Rough figures, taken from calculations and perturbed at random

Q: What does approximate HSE06 give for diffusing Ru interstitials carrying total charge +4 in TiO2 (anatase, unpaired electrons: 2)?
A: The kinetic barrier to long-range diffusion (in all three dimensions) is 1.44 eV.

Q: What does approximate HSE06 give for Zr on Hf's site next to interstitial F in baddeleyite-type HfO2 (remark: Zr_Hf–F_i(+1) can rearrange into a lower defect; the host may rearrange around Zr_Hf–F_i(0); Zr_Hf–F_i can rearrange into a lower defect)?
A: The transition level below conduction band (+1/0) is 5.37 eV.

Task: estimate the approximate HSE06 result for F migration by the vacancy mechanism in In2O3 (Ia-3) (bixbyite, on O's site, paired with a vacancy of O, charge +3) (remark: The guest and the vacancy have formal charges of one sign, so they may repel, and be kept together only by the definition).
Answer: kinetic barrier to long-range diffusion (in all three dimensions) 1.39 eV

Task: estimate the approximate HSE06 result for a complex of O replacing a C atom and a P_Si substitution in 4H-SiC (P63mc).
Answer: pair binding energy for a Fermi level at the conduction band's bottom 1.43 eV

Task: estimate the approximate HSE06 result for N occupying one O site and Li occupying one Zn site on neighbouring sites in crystalline InGaZnO4, with Ga and Zn ordered in rows (remark: the host may rearrange around Li_Zn–N_O(+6); Li_Zn–N_O(+6) may not be converged; Li_Zn–N_O(+4) has rearranged away from the named sites; Li_Zn–N_O(+4) may not be converged).
Answer: +6/+4 thermodynamic level (from VBM) 0.69 eV

Task: estimate the approximate HSE06 result for Se on S's site next to interstitial H in molybdenite (MoS2) (P63/mmc).
Answer: energy gain upon Se_S(0) + H_i(0) → Se_S–H_i(0) -0.17 eV

Task: estimate the approximate HSE06 result for the C_N-Fe_Ga complex in wurtzite GaN (P63mc).
Answer: transition level for 0/-1 relative to the VBM 1.22 eV

Q: What does approximate HSE06 give for Mg at a B site next to a H interstitial in h-BN (P63/mmc)?
A: The binding energy of the pair in charge state -2 is -0.2 eV.

Q: What does approximate r2SCAN give for the -2 state of the C_O–V_O complex in ZrSiO4 (zircon-type)?
A: The long-range migration barrier (in all three dimensions) is 4.06 eV.

Task: estimate the approximate HSE06 result for an extra O atom between lattice sites in the first coordination shell of a single O interstitial in monoclinic ZrO2 (P21/c).
Answer: position of the +2/+1 level above the VBM 1.7 eV

Task: estimate the approximate HSE06 result for a single Zn atom replacing Sn directly beside the Ta_Sn substitutional defect in rutile SnO2 (P42/mnm).
Answer: defect-pair binding energy for Ta_Sn(+1) + Zn_Sn(-2) → Ta_Sn–Zn_Sn(-1) 1.34 eV

Q: What does approximate HSE06 give for Ga on Al's site next to Mg on Al's site in theta-Al2O3 (C2/m)?
A: The distance of the 0/-1 level below the conduction band is 6.01 eV.